Estimates for ideal, clean interfaces

formula & method & remark & work of separation W$_{sep}$ [J/m^2] \\
\hline
AuSn$_4$(001) on MgF$_2$(110) & surrogate r²SCAN+rVV10 & this method failed a lab check: work of separation & 0.34 \\